Predictions of a model fitted to DFT

We ran ML-r2SCAN with HSE06 band edges on ZrZn$_2$ in contact with O-terminated diamond(111) (remark: this method failed a lab check) and found that its electron Schottky barrier is 3.80 eV. We ran ML-DFT (r2SCAN) on AcCuIO$_6$ in C2 and found that its estimated E$_{gap}$ is 1.13 eV. We ran ML-r2SCAN+rVV10 on amorphous 51.8ZnO-17.6In$_2$O$_3$-30.6SnO$_2$ (mol%) (remark: a learned potential made the glass) and found that its formation energy is -1.69 eV per atom. We ran ML-DFT (r2SCAN) on the niobium gallium boride Nb$_4$GaB in P4/mcc and found that its estimated E$_{gap}$ is 0.00 eV. We ran ML-hybrid DFT (HSE06) on the cadmium aluminum bromide CdAl$_2$Br$_8$ in C2/m and found that its estimated E$_{gap}$ is 4.33 eV. When the lithium silver cobalt oxide LiAgCo$_2$O$_4$ in P6$_3$/mmc is calculated with ML-r2SCAN+U (remark: without LO-TO splitting), the top zone-centre optical mode is 698 cm⁻¹. When Zr$_{0.7}$Ge$_{0.3}$O$_2$ deposited on InP is calculated with ML-r2SCAN with hybrid band edges (remark: a learned potential made the glass; this method failed a lab check), the E$_c$(Zr$_{0.7}$Ge$_{0.3}$O$_2$) - E$_c$(InP) is 2.24 eV. We ran ML-r2SCAN with HSE06's shift on a-In$_6$Se$_{69}$Te$_{25}$ (remark: a learned potential made the glass; this method failed a lab check) and found that its estimated optical band gap E$_g$ from the Tauc plot is 0.91 eV. When the Li-Sc-Zn compound LiSc$_4$Zn$_3$ in P6$_3$22 is calculated with ML-DFT (r2SCAN), the estimated E$_{gap}$ is 0.00 eV. We ran ML-RPBE on MgBeSi$_2$N$_4$(101) in I$\bar{4}$ and found that its DFT (RPBE) adsorption energy for H* is -0.84 eV. We ran ML-DFT (r2SCAN) on a neutral missing oxygen atom in SrNa$_2$CuV$_2$O$_8$ in P$\bar{1}$ (μ_O at the O-rich limit) and found that its ΔE$_f$ is 3.48 eV. We ran ML-r2SCAN+rVV10 on Ge7F16 in C2/c and found that its m$_h$* is 5.7 mₑ. We ran ML-DFT (r2SCAN) on a neutral missing yttrium atom in BaYSi$_4$N$_7$ in P6$_3$mc (μ_Y at the Y-rich limit) and found that its ΔE$_f$ is 11.93 eV. We ran ML-DD-RSH-CAM with spin-orbit coupling on LiBiTe2 in C2/c and found that its estimated E$_{gap}$ is 0.56 eV. When Sr3Ca4ZrIrPd3 in P4/nmm is calculated with ML-DFT (r2SCAN), the plasma energy ħω_p is 2.32 eV. When the scandium bismuth nitride Sc$_3$BiN in Pm$\bar{3}$m is calculated with ML-DFT (r2SCAN), the shear modulus of elasticity is 53 GPa.